## YScMo2O8 (space group Aea2, #41)
ML-r2SCAN results
density-of-states mass md* for holes: 6.0 mₑ